Machine-learning estimates, not calculations

ML-HSE06 predicts that a pair made of P substituting for C and interstitial Ni in 4H-carborundum in P6_3mc has a binding energy (positive if they attract) (P_C(+1) + Ni_i(+1) → P_C–Ni_i(+2)) of -0.39 eV.
ML-estimated HSE06 gives a pair made of Li substituting for Zn and Te substituting for O in zinc monoxide a binding energy (positive if they attract) (Li_Zn(-1) + Te_O(+2) → Li_Zn–Te_O(+1)) of 2.1 eV.
ML-HSE06 predicts that a pair made of interstitial H and interstitial O in gallium mononitride has a binding energy (positive if they attract) (H_i(+1) + O_i(0) → H_i–O_i(+1)) of 0.94 eV.
ML-estimated HSE06 gives a pair made of Y substituting for Mo and interstitial Cr in molybdenite (moly disulfide) in P6_3/mmc a binding energy (positive if they attract) (Y_Mo(-2) + Cr_i(+2) → Y_Mo–Cr_i(0)) of 1.97 eV.